- Ca2LaMg in I4/mmm, (100) surface: ML-DFT (r2SCAN) work function 2.88 eV
- Sc4Bi2AsSe in P2/m, (101) surface: ML-DFT (PBEsol) work function 3.83 eV
- NbFe2Rh3 in P-4m2, (001) surface: ML-r2SCAN+rVV10 work function 4.50 eV
- Ba10Al3Zn8Pt in Cmcm, (041) surface: ML-DFT (r2SCAN) work function 2.29 eV
- AlCu2Hf(221) slab in P4/mmm, no. 123: ML-DFT (r2SCAN) work function 4.04 eV
- FeIrTi2(221) slab in Fm-3m, no. 225: ML-r2SCAN+rVV10 work function 3.90 eV
- Sb2Cu2In in P4/mbm, (111) surface: ML-DFT (r2SCAN) work function 4.47 eV
- SrNiS2 in P4/nmm, (001) surface: ML-r2SCAN+D4 work function 4.19 eV
- CdInNi(10-17) slab in P6_3/mmc, no. 194: ML-DFT (r2SCAN) work function 4.21 eV
- GaLaRu2(110) slab in P4/mmm, no. 123: ML-DFT (PBEsol) work function 3.24 eV
- B6Fe23(100) slab in Fm-3m, no. 225: ML-DFT (r2SCAN) work function 4.30 eV
- CNb5Se8(312) slab in I4/mcm, no. 140: ML-DFT (r2SCAN) work function 5.50 eV
- Al2Cu(100) slab in I4/mcm, no. 140: ML-DFT (r2SCAN) work function 4.33 eV
- C24Cs4Se3Te3(010) slab in Pc, no. 7: ML-r2SCAN+rVV10 work function 3.11 eV
- AgPd4Pt4(110) slab in I4/mmm, no. 139: ML-DFT (r2SCAN) work function 5.13 eV
- CrGa2Sr(010) slab in Cmcm, no. 63: ML-DFT (r2SCAN) work function 2.36 eV